Provenance: each value below was estimated by a machine-learned model emulating the named method, and none was calculated or measured. Some random noise has been added.

In the ML-predicted r2SCAN description of C occupying one Si site placed at the Ni2B-on-Si(111) interface (remark: an idealized interface), the dopant segregation energy (positive if the dopant prefers the semiconductor interior to every interface site) is -0.8 eV.
The interfacial segregation energy (energy at the preferred interface site, taking the semiconductor interior as zero) obtained with ML-predicted r2SCAN for one Ru atom in an interstitial position sitting between the NiGa (CsCl type) film and the Si(001) surface (remark: an idealized interface) is about -3.1 eV.
System: interstitial Cl at the interface of Si(110) with an overlayer of Nb3Pt (remark: an idealized interface); functional: ML-predicted r2SCAN; interfacial segregation energy: -2.86 eV.
According to ML-predicted r2SCAN, the interfacial segregation energy (energy at the preferred interface site, taking the semiconductor interior as zero) for C substituting for Si in the interfacial region of ScPd2Ga/Si(001) (remark: an idealized interface) equals -0.8 eV.
